Estimated by a model fitted to DFT

At the ML-predicted HSE06 level, C in place of one O atom paired with a vacancy on the O site in wurtzite ZnO shows an energy lowering upon pairing, C_O(+2) + v_O(+2) → C_O–v_O(+4) of -1.16 eV.
At the surrogate HSE06 level, substitutional Al on the Hf site paired with the V_Hf defect at nearest-neighbour distance in polar orthorhombic HfO2 shows a Fermi-level-dependent binding energy at the conduction band's bottom of -0.02 eV.
At the ML-estimated HSE06 level, Ca in place of one Al atom next to an extra, interstitial N atom in α-Al2O3 shows a binding energy evaluated at mid-gap of -0.05 eV.
According to ML-predicted HSE06, the Al_Ga-Mn_i complex in wurtzite GaN in P63mc has a binding energy (positive if they attract) (Al_Ga(0) + Mn_i(+2) → Al_Ga–Mn_i(+2)) of 0.05 eV.
At the ML-predicted HSE06 level, the Br_Si-N_Si complex in 4H-SiC shows a binding energy for all-neutral constituents of 1.45 eV.
According to estimated HSE06, a complex of a C_B substitution and a Mg atom occupying a B site in h-BN in P63/mmc has an energy lowering upon pairing, C_B(+1) + Mg_B(0) → C_B–Mg_B(+1) of 1.13 eV.
At the estimated HSE06 level, the Sn_Ga-Cu_i complex in beta-Ga2O3 shows an association energy for Sn_Ga(+1) + Cu_i(+1) → Sn_Ga–Cu_i(+2) of -0.37 eV.
According to surrogate HSE06, Ba on Al's site next to Fe on Al's site in wurtzite AlN in P63mc has a binding energy with the Fermi level at the valence band's top of 0.08 eV.
According to ML-estimated HSE06, the Fe_i-K_i complex in α-quartz SiO2 has a binding energy (Fermi level at mid-gap) of -0.21 eV.
According to ML-HSE06, Ag replacing a Si atom next to a Mn atom at an interstitial site in diamond cubic Si in Fd-3m has a binding energy (positive if they attract) (Ag_Si(-1) + Mn_i(+1) → Ag_Si–Mn_i(0)) of 1.86 eV.
At the ML-HSE06 level, K substituting for Zr directly beside S occupying one O site in monoclinic ZrO2 shows a fixed-charge binding energy (q = -1) of 2.29 eV.
At the ML-HSE06 level, S on O's site next to Y on Ti's site in rutile (TiO2) shows a binding energy (positive if they attract) (S_O(+2) + Y_Ti(-1) → S_O–Y_Ti(+1)) of 0.15 eV.